Rough figures, taken from calculations and perturbed at random

crystal; symmetry; case; method; result
HfO2; Pca21; Ti on Hf's site next to interstitial O; approximate HSE06; pair binding energy for Ti_Hf^{×} + O_i^{×} ⇌ (Ti_Hf–O_i)^{×} (isolated defects minus complex) 0.59 eV
monoclinic ZrO2; P21/c; La on Zr's site next to N on O's site; approximate HSE06; pair binding energy for neutral defects (isolated defects minus complex) 1.18 eV